Estimated by a model fitted to DFT

Formula	Symmetry	System	Method	Remark	Result
wurtzite BeO	-	Nb_Be substitution next to an extra, interstitial H atom	estimated HSE06	-	complex binding energy for total charge 0 2.34 eV
zinc-blende CdTe	-	C on the Cd sublattice as a nearest neighbour of an extra F atom between lattice sites	ML-estimated HSE06	shallow levels aren't counted	thermodynamic charge transition level (+1/-1) from the valence band 1.23 eV
HfZrO4	Pc	Ge on Zr's site next to Ta on Hf's site, an ordered alloy	surrogate HSE06	-	binding energy (Fermi level at mid-gap) 0.25 eV
bixbyite In2O3	-	one Cu atom in an interstitial position in the first coordination shell of C occupying one O site	ML-estimated HSE06	-	binding energy at E_F = the conduction band's bottom 1.17 eV
Si	Fd-3m	vacancy-mediated La diffusion, diamond-cubic, on Si's site, paired with a vacancy of Si, charge +3	ML-HSE06	-	long-range migration barrier 2.4 eV
diamond (carbon)	-	substitutional Al impurity adjacent to a substitutional vanadium impurity	ML-HSE	-	binding energy (positive if they attract) (Al_C(-1) + vanadium_C(0) → Al_C–vanadium_C(-1)) -0.72 eV
polar orthorhombic HfO2	-	nearest-neighbor pair of an extra, interstitial Ni atom and an extra, interstitial H atom	estimated HSE06	-	reaction energy gain for H_i(-1) + Ni_i(-2) → H_i–Ni_i(-3) 0.36 eV
monoclinic Ga2O3	-	complex of substitutional Fe on the Ga sublattice and substitutional Re on the Ga sublattice	ML-predicted HSE06	shallow levels aren't counted	transition level above valence band (+3/+2) 1.57 eV
2H-MoS2	-	Nb_Mo-V_S complex	ML-HSE06	-	equilibrium binding energy at the conduction band's bottom -0.53 eV
cuprite Cu2O	-	Be_Cu-Si_O complex	ML-predicted HSE06	shallow levels aren't counted	transition level above valence band (+1/0) 1.57 eV
4H-SiC	-	one F atom in place of a host Si atom directly beside substitutional Ti on the Si site	ML-predicted HSE06	-	fixed-charge binding energy (q = -2) 1.12 eV
rhombohedral LaAlO3	-	V_La vacancy beside zinc on the aluminum site	estimated HSE06	-	energy lowering upon pairing, Zn_Al(-1) + v_La(-2) → Zn_Al–v_La(-3) -0.01 eV
rutile GeO2	P42/mnm	complex of an extra, interstitial C atom and a Ni interstitial	estimated HSE06	-	neutral-state association energy 1.34 eV
wurtzite GaN	P63mc	Hf_Ga-In_Ga complex	ML-estimated HSE06	-	binding energy (positive if they attract) (between neutral defects) 0.02 eV
zinc-blende GaAs	-	B on Ga's site next to Ni on Ga's site	ML-HSE06	-	binding energy when E_F lies at the valence band's top -0.01 eV
α-quartz SiO2	-	Sr on Si's site next to interstitial O	ML-predicted HSE06	shallow levels aren't counted	transition level above valence band (-2/-4) 5.71 eV
A-type La2O3	-	nearest-neighbor pair of a S_O substitution and C substituting for O	ML-HSE06	shallow levels aren't counted	transition level above valence band (+4/+2) 2.76 eV
orthorhombic YF3	-	diffusing S interstitials with charge -2	ML-predicted r2SCAN	-	activation energy for migration 1.19 eV
monoclinic ZrO2	P21/c	complex of substitutional silicon on the zirconium sublattice and interstitial beryllium	ML-predicted HSE06	shallow levels aren't counted	energy of the +2/0 transition above the valence band top 3.95 eV
α-Al2O3	-	S-on-O substitution in the first coordination shell of substitutional Ga on the Al site	estimated HSE06	-	energy lowering upon pairing, Ga_Al(0) + S_O(+2) → Ga_Al–S_O(+2) 0.29 eV
InP	-	N interstitial, q = -3, zinc-blende	surrogate r2SCAN	-	long-range migration barrier 1.6 eV
WSe2	-	interstitial F [+1], bulk 2H	surrogate r2SCAN	-	migration barrier 1.24 eV
2H-WS2	P63/mmc	substitutional Sn on the W site and substitutional Zr on the W site on neighbouring sites	ML-estimated HSE06	shallow levels aren't counted	E(-2/-3) − E_VBM 1.26 eV
MgO	Fm-3m	complex of F at an O site and substitutional Ge on the Mg sublattice	ML-predicted HSE06	-	stabilization energy of the pair in F_O(+1) + Ge_Mg(-2) → F_O–Ge_Mg(-1) 1.68 eV